Calculated results with some random noise added

{"formula": "wurtzite AlN", "case": "Zr at a site normally held by Al in the first coordination shell of substitutional O on the N site", "xc": "approximate HSE06", "transition level below conduction band (+2/+1) [eV]": 1.84}
{"formula": "monoclinic HfO2", "case": "In replacing a Hf atom next to a Sc atom occupying a Hf site", "xc": "approximate HSE06", "remark": "the host may rearrange around In_Hf–Sc_Hf(+1); the host may rearrange around In_Hf(+1)", "stabilization energy of the pair in In_Hf(+1) + Sc_Hf(0) → In_Hf–Sc_Hf(+1) [eV]": 0.63}
{"formula": "cassiterite (SnO2)", "case": "substitutional Ca on the Sn sublattice", "xc": "approximate HSE06", "transition level below conduction band (+1/0) [eV]": 2.96}
{"formula": "β-Si3N4", "case": "C_N substitution next to O substituting for N", "xc": "approximate HSE06", "remark": "C_N–O_N(-1) has rearranged away from the named sites; the host may rearrange around C_N–O_N(-1); the host may rearrange around O_N(0)", "binding energy (positive if they attract) (C_N(-1) + O_N(0) → C_N–O_N(-1)) [eV]": 0.66}
{"formula": "diamond cubic Si", "case": "1NN complex of the Au-on-Si substitution with a single P atom replacing Si", "xc": "approximate HSE06", "charge-conserving binding energy for Au_Si(-1) + P_Si(+1) → Au_Si–P_Si(0) [eV]": 0.86}
{"formula": "HfZrO4", "sg": "Pc", "case": "Al_Hf-C_O pair, an ordered alloy", "xc": "approximate HSE06", "remark": "the host may rearrange around C_O(+4)", "binding energy (positive if they attract) (Al_Hf(-1) + C_O(+4) → Al_Hf–C_O(+3)) [eV]": 2.54}
{"formula": "β-Ga2O3", "case": "N-on-O substitution immediately neighbouring Si substituting for Ga", "xc": "approximate HSE06", "transition level above valence band (+2/+1) [eV]": 1.14}
{"formula": "4H-SiC", "case": "Cl on C's site next to a vacancy of C", "xc": "approximate HSE06", "remark": "Cl_C–v_C(+5) may not be converged", "equilibrium binding energy at the valence band's top [eV]": -1.98}
{"formula": "bixbyite Sc2O3", "case": "one Si atom in place of a host Sc atom paired with substitutional Si on the Sc site at nearest-neighbour distance", "xc": "approximate HSE06", "remark": "the host may rearrange around Si_Sc–Si_Sc(+4)", "energy of the +4/+3 transition above the valence band top [eV]": 0.62}
{"formula": "bixbyite Y2O3", "case": "Ca-on-Y substitution paired with an empty O lattice site at nearest-neighbour distance", "xc": "approximate HSE06", "remark": "at or just beyond a band edge in HSE06", "transition level above valence band (-1/-2) [eV]": 5.53}
{"formula": "zinc-blende GaAs", "case": "nearest-neighbour configuration of substitutional O on the As site and In at a site normally held by Ga", "xc": "approximate HSE06", "+1/-1 level relative to the VBM [eV]": 1.01}
{"formula": "α-Al2O3", "case": "nearest-neighbour configuration of a single F atom replacing O and Y occupying one Al site", "xc": "approximate HSE06", "remark": "some electrons of F_O–Y_Al(-2) may be the host's own", "binding energy (positive if they attract) (Fermi level at the conduction band's bottom) [eV]": 1.99}
{"formula": "rutile (TiO2)", "case": "F on O's site", "xc": "approximate HSE06", "remark": "sensitive to the host's soft mode", "ε(+1/0) − E_V [eV]": 3.22}
{"formula": "wurtzite GaN", "sg": "P63mc", "case": "B-on-Ga substitution paired with the V_Ga defect at nearest-neighbour distance", "xc": "approximate HSE06", "remark": "B_Ga–v_Ga can rearrange into a lower defect", "transition level above valence band (-2/-3) [eV]": 2.48}
{"formula": "tetragonal SrTiO3", "case": "vacancy on the Sr sublattice and Sc at a site normally held by Ti on neighbouring sites", "xc": "approximate HSE06", "remark": "sensitive to the host's soft mode; the perfect host can distort, which the reference lacks; the host may rearrange around Sc_Ti–v_Sr(0); the host may rearrange around v_Sr(0)", "neutral complex dissociation energy [eV]": -0.01}
{"formula": "monoclinic ZrO2", "case": "substitutional Al on the Zr sublattice paired with Si replacing a Zr atom", "xc": "approximate HSE06", "E_C − ε(0/-1) [eV]": 4.35}